Estimates, from a fitted model

Each compound, then its ML-estimated volume per atom [Å^3]
Rb$_{2}$Sb$_{3.75}$P$_{0.25}$S$_{7}$ 28
O$_{10}$H$_{8}$Cl$_{3.9}$Br$_{0.1}$P$_{2}$V 13.1
Rb2MnH4 (Pnma) 19.3
Hg$_{2}$PdO$_{4}$ 13.6
Rb2PtS4N4 23
H$_{2}$Er$_{2}$B$_{2}$TeO$_{10}$ 10.6
KICl2O2 24
KIO$_{2}$ 21
CuH$_{2}$Sn$_{2}$Cl$_{3}$O$_{2}$ 18.5
TiHg$_{3}$ 19.8
CsOs2N6 15.8
FeMo$_{2}$O$_{5}$ 11.3
Pr6Zr2S7O6 18.7
RbC6OF5 13.4
Ba$_{2}$NBr 29
H$_{9}$C$_{6}$SBrNO 11.1
CsTaGeO$_{5}$ 16.0
KPH$_{2}$Br$_{2}$O$_{9}$ (P2$_{1}$, no. 4) 13.8
Ag3CuGeSe4 23
Li2BaZnAs2O8 12.7
V$_{7}$ClBr$_{4}$ 19.4
ZnAs$_{12}$P$_{4}$S$_{12}$Cl 26
Cl$_{2}$Ge$_{6}$H$_{6}$O$_{3}$ 16.5
Sr$_{3}$Si$_{4}$Ir$_{4}$ 20